Estimates, from a fitted model

Columns: ML-estimated bulk modulus [GPa]; ML-estimated Debye temperature θ_D [K]
barium scandium sulfide Ba2Sc2S5: 58, 305
rubidium sodium hydride Rb0.75Na0.25H: 12.2, 220
intermetallic SrSn2: 36.8, 210
intermetallic Li5In4Co2: 48.1, 262
SrHo2(SiO4)2: 121, 462
bromine chloride: 7.5, 128
intermetallic HfCr3: 161, 406
Er2Te4SeO14: 52, 270
bismuth niobium oxide Bi3NbO7: 75, 293
Ca3PBr3: 34.4, 280
O4PSc0.95Y0.05 (space group Cmcm): 151, 693
europium(III) bromide: 23.8, 149
BaBi2F8: 52, 251
BaGeS3: 30.0, 227
K3AsSe4: 16.6, 158
Rb7Sb2H3Br3F31: 14.5, 171